Estimated by a model fitted to DFT

| Formula | Theory | Remark | W_sep [J m⁻²] |
|---|---|---|---|
| FeNi3(111)/ZnGeO3(0001) | estimated r2SCAN+rVV10 | this method failed a lab check: work of separation | 1.3 |
| Sc(0001)/Si-terminated CoSi(111) stack | estimated r2SCAN+rVV10 | this method has passed no lab check, and failed one on pairs that react | 4 |
| R-3c Ga2O3(01-12) on Fm-3m HgF2(110) | estimated r2SCAN+rVV10 | - | 1.4 |
| PtCoO2(0001)/Zr(10-10) | estimated r2SCAN+rVV10 | - | 6.8 |
| ZnGeP2(100)/LiBr(100) | estimated r2SCAN+rVV10 | - | 0.3 |
| Zr(0001)/LaPO4(001) stack | estimated r2SCAN+rVV10 | this method failed a lab check: a work of adhesion's change between two substrates | 1.5 |
| Pm-3m ErMg(100) on I-42d ZnCN2(110) | estimated r2SCAN+rVV10 | this method failed a lab check: work of separation | 1.9 |
| Mo3Si(100)/Rb2PtCl6(100) | estimated r2SCAN+rVV10 | this method failed a lab check: work of separation | 0.7 |
| Li(100)/Ta3B2(100) | estimated r2SCAN+rVV10 | - | 2.3 |
| BaMg2As2(0001)/Sr3P2O8(0001) | estimated r2SCAN+rVV10 | - | 0.6 |
| HfRu(100)/Hf2N2S(01-11) | estimated r2SCAN+rVV10 | this method failed a lab check: work of separation | 2.4 |
| Ir(111)/β-gallia-structured Ga2O3(100) stack | estimated r2SCAN+rVV10 | this method failed a lab check: a work of adhesion's change between two substrates | 0.9 |
| I4/mcm W5Si3(110) on P6222 NbGe2(10-10) | estimated r2SCAN+rVV10 | - | 3.5 |
| WSi2(001)/cubic TaN(100) | estimated r2SCAN+rVV10 | - | 3.4 |
| P63/mmc V2GaC(0001) on P-3m1 Sb2Te(0001) | estimated r2SCAN+rVV10 | - | 2.2 |
| ZrSi2(010)/hexagonal NbN(10-11) | estimated r2SCAN+rVV10 | - | 4.3 |
| Hf3Si2(110)/TiAl(101) | estimated r2SCAN+rVV10 | - | 3.8 |
| CuAlSe2(110)/Sr2B2O5(001) | estimated r2SCAN+rVV10 | - | 1.1 |
| Mo3Ge(111)/VN(100) | estimated r2SCAN+rVV10 | - | 3 |
| BeAl2O4(010)/BaF2(110) | estimated r2SCAN+rVV10 | - | 1.2 |
| Pb(001)/TaN-terminated Ta2N(−12−11) stack | estimated r2SCAN+rVV10 | this method has passed no lab check, and failed one on pairs that react | 1.8 |
| Mo3B2(110)/TiSe2(0001) | estimated r2SCAN+rVV10 | - | 2.4 |
| Co2MnSi(110)/MnSb(10-10) | estimated r2SCAN+rVV10 | - | 2.8 |
| R-3m PdCoO2(01-12) on Cmcm DyCl3(001) | estimated r2SCAN+rVV10 | this method failed a lab check: work of separation | 0.6 |
| F-43m NiMnSb(100) on R-3m Ti8C5(01-12) | estimated r2SCAN+rVV10 | - | 3.3 |
| Ti3Al(0001)/FeP2(001) | estimated r2SCAN+rVV10 | this method failed a lab check: work of separation | 4.6 |
| MnF2(100)/Sr2Ta2O7(010) | estimated r2SCAN+rVV10 | - | 0.5 |
| Imma NiFe2O4(100) [spinel (110)] on Fm-3m PbS(110) | estimated r2SCAN+rVV10 | - | 0.9 |
| Im-3m Mo(100) on P6/mmm ScB2(0001) | estimated r2SCAN+rVV10 | - | 5.9 |
| hexagonal Co(10-11)/Si(111) | estimated r2SCAN+rVV10 | this method failed a lab check: work of separation | 3.6 |
| AlTi4N3(0001)/Ir(111) | estimated r2SCAN+rVV10 | - | 6.4 |
| Cmce P(010) on P21/c LaTaO4(100) | estimated r2SCAN+rVV10 | - | 0.5 |